A fitted model's guesses for possibly hypothetical materials.

With ML-r2SCAN+rVV10, we obtain for indium praseodymium telluride (InPrTe4) (space group P4/nbm) (remark: without LO-TO splitting) a highest optical phonon frequency at Γ of 181 cm-1.